- ZnPdCoSc (No. 216): ML-r2SCAN longitudinal sound speed 4.92 km/s